Predictions of a model fitted to DFT for possibly hypothetical materials

an ErSb/In₂AsP(001) stack was studied in ML-r²SCAN, where its interfacial energy equals -0.1 J m-2.
Within ML-r²SCAN, a NiAl/Si(100) stack, with Se segregation is found to have an interfacial energy of 1.1 J m-2.